Machine-learning estimates for materials that may not exist (not simulated directly)

Crystal & Space group & Functional & Remark & Result \\
\hline
SrSnO$_{3}$–LaAl$_{0.5}$Sc$_{0.5}$O$_{3}$ heterointerface (substrate: SrTiO$_{3}$(001)) & - & an ML model of a dielectric-dependent hybrid with spin–orbit coupling & this method failed a lab check & electron barrier from SrSnO$_{3}$ into LaAl$_{0.5}$Sc$_{0.5}$O$_{3}$ 2.41 eV \\
Zr2Ti3V3Fe4Mo6 & P3m1 & ML-DFT (r2SCAN) & - & estimated band-gap energy 0.00 eV \\
CoPRu & Pmn2$_{1}$ & ML-DFT (r2SCAN) & - & bulk modulus B$_{0}$ 247 GPa \\
RbCoPuBr6 & C2 & ML-hybrid DFT (HSE06) & - & estimated band-gap energy 2.92 eV \\